compound, space group, system, method, result
Hf2V3Si, R-3m, (0001) surface, ML-r2SCAN meta-GGA, work function Φ 3.6 eV
Ba5Se6S2, Ia-3, -, ML-r2SCAN+rVV10, E_f -1.8 eV/atom